| Formula | Symmetry | Case | Method | Remark | Result |
|---|---|---|---|---|---|
| amorphous In43Sn39Pb14Si4 oxide | - | - | ML-r2SCAN+rVV10 | a learned potential made the glass | formation energy -1.83 eV/atom |
| amorphous silicon boron strontium oxide (Si0.5B0.32Sr0.18O1.66) | - | - | ML-r2SCAN+rVV10 | a learned potential made the glass | density 2.67 g/cm³ |
| SrErCuS3 | Cmcm | - | ML-r²SCAN | - | shear modulus 32.2 GPa |
| BaCo2(P2O7)2 | P-1 | neutral Co vacancy, Co-rich | ML-r²SCAN | - | formation energy 6.98 eV |
| Y2SiO4(CO3) | P-1 | neutral vacancy on the O sublattice, O-rich | ML-r²SCAN | - | formation energy 4.82 eV |
| Na5NpO6 | C2/m | substitutional I impurity at the O site, in the growth that favours it most | ML-r2SCAN with HSE06 band edges | further charges may be stable | formation energy with Fermi level in mid gap 1.97 eV |
| NaLaO2 | P-1 | - | ML-r²SCAN | - | static dielectric constant 18.1 |
| Ag2MgSiO4 | I-42m | Ag antisite on the Mg site, in the growth that favours it most | ML-r2SCAN+rVV10 with HSE06 band edges | further charges may be stable | formation energy with Fermi level in mid gap 0.69 eV |
| VCrPt3 | C2/c | - | ML-revTPSS | - | formation energy -0.39 eV/atom |
| Ga2SiO5 | R3 | (11-20) face, from the bulk band edges | ML-HSE | - | ionization energy 9.92 eV |
| Gd2H2I3Cl | P3m1 | substitutional Se impurity at the I site | ML-HSE | further charges may be stable | transition level above valence band (+1/0) 0.88 eV |
| PbGeO3/KTa0.75Nb0.25O3 on Ba0.5Pb0.5Hf0.25Sn0.75O3(001) | - | - | an ML model of a dielectric-dependent hybrid+SOC | this method failed a lab check | hole barrier from the first layer into the second 0.68 eV |
| KHfTi2N4 | Cmmm | - | ML-GGA-PBEsol | - | estimated band gap 0.00 eV |
| Ga0.125Sn0.875–Si heterointerface on GaAs(001) | - | - | ML-HSE06+SOC | this method failed a lab check | hole barrier from the first layer into the second 1.07 eV |
| Y2Si3SnTe6 | C2/m | - | ML-r2SCAN+rVV10 | - | estimated band gap 0.26 eV |
| Lu(TeO3)F | P2_1/m | vacancy on the F sublattice | ML-DD-RSH-CAM | further charges may be stable | transition level above valence band (0/-1) 5.82 eV |
| BaRhZn | P21/c | - | ML-r²SCAN | - | bulk modulus 46.2 GPa |
| FrTaNb2O8 | P-3 | - | ML-r2SCAN+U | - | hole mass 5.5 m_e |
| BaSrO2 | I4_1/amd | native Ba interstitial, in the growth that favours it most | ML-r2SCAN with HSE06 band edges | further charges may be stable | formation energy with Fermi level in mid gap 3.24 eV |
| Ni3Ca/SiO2 interface | - | - | ML-r²SCAN | a learned potential made the glass | unrelaxed work of separation 1.77 J/m² |
| Gd2NiRu3 | R-3 | (01-12) face | an ML model of the study of adsorption in HSE06 (starting from r2SCAN's structures) | - | adsorption energy of H by HSE06 -0.98 eV |
| amorphous Ta2Ti2O9 on SiGe | - | - | ML-r2SCAN with hybrid band edges | a learned potential made the glass; this method failed a lab check | electron barrier 0.69 eV |
| Be8Si7P4Se12S4 | Pca2_1 | (201) face | ML-r²SCAN | - | surface energy 0.65 J/m2 |
| amorphous zirconium lanthanum niobium oxide (Zr0.66La0.2Nb0.14O1.97) | - | - | ML-r2SCAN+rVV10 | a learned potential made the glass | formation energy -3.59 eV/atom |
| LaHfTa3O11 | C2 | - | ML-r²SCAN | - | static dielectric constant 37.9 |
| Tl3Rh/Al2O3 interface | - | - | ML-r²SCAN | a learned potential made the glass; this method failed a lab check | effective work function 3.80 eV |
| Bi2MnRuO6 | P2_1/m | - | ML-r2SCAN+U and HSE06 | - | static dielectric constant 53.2 |
| La3Co2Si4 | C2/m | - | ML-r²SCAN | - | plasma frequency 2.03 eV |
| Cs2LaCeS4 | P-3m1 | (10-13) face | ML-r2SCAN+rVV10 | - | ionization energy 2.17 eV |
| NaSc3Cr2O8(OH)6 | R-3m | - | ML-r²SCAN | - | formation energy -2.20 eV/atom |
| AuAl2Cu9 | R-3m | - | ML-r²SCAN | - | estimated band gap 0.00 eV |
| Ca9Pu3GeN10 | P2_1/c | - | ML-DD-r2SCANH with spin-orbit coupling | - | estimated band gap 0.78 eV |